# Surrogate-model predictions for materials that may not exist

We ran ML-r²SCAN+rVV10 on the Zr-terminated orthorhombic perovskite-type SrZrO₃(101)/Tl(0001) interface (remark: this method failed a lab check) and found that its ideal work of separation (W_sep) is 0.6 J m-2.
When antisite vanadium on the La sublattice in LaV₃S₉ [P2₁/m] is calculated with ML-DD-RSH-CAM (remark: further charges may be stable), the (1+/0) level relative to the valence band maximum is 0.3 eV.